Output of a DFT surrogate for possibly hypothetical materials (not simulated directly)

Compound	Space group	Case	Functional	Result
TaPd₃ contact to Ge(111)	-	-	ML-DFT (r2SCAN)	interface energy 0.34 J/m²
Rb2TlF3	C2/m	(31-2) surface, from the bulk band edges	ML-DFT (r2SCAN)	ionization potential 5.09 eV
KBi₅O₈	Cm, monoclinic	-	ML-DFT (r2SCAN)	electronic permittivity by r2SCAN 5.08
Ba₃Cu₄	R3̄m, rhombohedral	-	ML-DFT (r2SCAN)	estimated band gap 0.00 eV
Zn₁₁As₄SeS₂₂	P2, monoclinic	(100) slab, from the bulk band edges	ML-hybrid DFT (HSE06)	ionization potential 6.41 eV
ZrGe₂ contact to InGaP₂(110)	-	-	ML-DFT (r2SCAN)	interface energy 0.35 J/m²
SrB₂O₃(OH)₂	P2/c, monoclinic	-	ML-DFT (r2SCAN)	electronic permittivity by r2SCAN 2.69
YMg₁₄Cu	P6̄m2, hexagonal	(202̄1) slab	ML-DFT (r2SCAN)	work function 3.65 eV